Approximate values: calculated results with some random noise added.

The approximate PBE0 (0/+) CTL above the VBM for the (Y_{Ge} + Si_{Ge}) complex in α-quartz GeO2 (P3_121, no. 152) (remark: Si_Ge–Y_Ge can rearrange into a lower defect; the host may rearrange around Si_Ge–Y_Ge(+1)) is 1.3 eV.
The (-/0) CTL above the VBM for N on O's site in alpha-quartz GeO2 (P3121), according to approximate r2SCAN, is 2.65 eV.
If approximate r2SCAN is used for Hf vacancy in HfO2 (Pca21) (remark: the host may rearrange around v_Hf(-1); v_Hf can rearrange into a lower defect), the resulting (2-/-) CTL above the VBM is about 1.02 eV.
Checked the approximate HSE06 (4-/0) CTL above the VBM for the (P_{Si} + F_{O}) complex in zircon (ZrSiO4) (remark: some electrons of F_O–P_Si(-4) may be the host's own) and got 5.9 eV.
